Estimates, from a fitted model

Columns: ML-estimated fusion temperature [kelvin]; ML-estimated Debye temperature [kelvin]; ML-estimated modulus of compression [GPa]; ML-estimated linear thermal expansion coefficient [10⁻⁶/K]
Ca₄Sb₃ | 1700, 234, 42.6, 17.6
Ba₃Nb₆SO₂₁ | 1600, 378, 93, 8.8
Yb3Mg6Pb2 | 1100, 219, 42.3, 18.9
Li₆CaHf₂Sb₂O₁₃ | 1700, 504, 108, 14.3
HfIr₂ | 2800, 290, 272, 7.2
YS13 | 500, 202, 11.9, 22.7
Mg₅NbN₅ | 2000, 648, 128, 9.6
Co₃LiC | 1300, 440, 157, 11.5
TlBrO₄ (Pnma) | 590, 176, 25.9, 36.4
La₅Sn₃ | 1900, 195, 49.5, 12.5
LiK₂As | 960, 233, 18.9, 33.1
SrMgSiO₄ | 2000, 538, 100, 10.3
Ga₃Zr₅ (P6₃/mcm) | 1900, 336, 109, 10.1
NaSeSiN | 1100, 330, 49.7, 14.9
Na₂CdSiS₄ | 1200, 256, 36.2, 15.6
EuAl | 1200, 233, 35.8, 22.3
RuO₄ | 320, 199, 12.2, 39.9
Sc₄Co₃PdO₁₀ | 1900, 505, 174, 8.6
CeCo₁₀P₂ (I4/mmm) | 1500, 383, 173, 11.3
BaCu2InAs3 | 1200, 245, 60, 14.9
BeCl₂I₁₂Rb₄Tc₂ | 710, 111, 12.5, 34.9
K₃Bi₂Br₉ | 780, 132, 13.8, 32.9
K₂H₅Cl₇ (P2₁/c) | 320, 205, 11.2, 40.2
Be₂MoS₅ | 1200, 321, 27.5, 15.1
La₃Fe₃SiO₁₁ | 1800, 435, 149, 8.3
Ge₄Bi₃ (R3̄) | 570, 176, 46.1, 12.7
MoI₄O | 570, 123, 15.6, 27.8
SnRuS₃ | 1200, 304, 67, 9.6
Cs₂ReBr₆ | 910, 114, 12.8, 35.5
RbAlH₄ (P6₃mc) | 500, 238, 10.2, 31.6
KGaTe₂ | 1000, 164, 19.9, 27.5
Rb₇La₂Br₁₃ | 940, 128, 13.2, 32.1